The following values are all machine-learning estimates of the named functional's results, rather than calculations or measurements. Some random noise has been added.

If ML-estimated HSE is used for a Zn–Cu defect pair (Zn_i–Cu_Si) in Si, the resulting binding energy (positive if they attract) (between neutral defects) is about 2.1 eV.
For a system consisting of the Bi(0001)/RuB2(110) junction incorporating 4.6e14 S atoms per square centimetre (remark: not checked against measurements), the ML-estimated r²SCAN relaxed work of separation is 0.25 J/m².
Checked the ML-estimated HSE stepwise interstitial binding energy for the complex formed when a single W interstitial joins the vacancy-dopant cluster Sn4V in Ge (remark: all defects neutral) and got about 3.0 eV.
Our ML-estimated r²SCAN estimate of the interfacial dopant segregation energy for the a-Hf0.6Mg0.4O1.6/Si(001) interface with interstitial Zn (remark: an idealized interface; a learned potential made the glass) is -1.6 eV.
Q: What is the ML-estimated HSE binding energy (positive if they attract) (between neutral defects) for a defect pair of an oxygen-site vacancy and a palladium interstitial defect in C-type scandium oxide? A: 3.5 eV.
The ML-estimated r²SCAN data give the interface segregation energy (lowest-energy interface site minus semiconductor bulk site) for interstitial Ru at the junction of Ti5Ge3 (Mn5Si3 type) and Ge(001) (remark: an idealized interface) as about -3.4 eV.
Going by ML-estimated HSE, the complex binding energy for neutral pair from neutral constituents (energy cost of separating the pair) for a defect pair of Co substituting for Si and Zr in an interstitial position (Co_Si–Zr_i) in zinc-blende Si0.5Ge0.5 (an ordered alloy) should be 2.6 eV.
If you need the work of adhesion (energy per area to part the interface into relaxed surfaces, leaving the impurity where the energy is lower) for Cu(111) on RhSi(001) with N at 8.0 atoms per nm² where the two meet (remark: this method has passed no lab check, and failed one on pairs that react), ML-estimated r2SCAN+rVV10 gives 1.5 J/m².
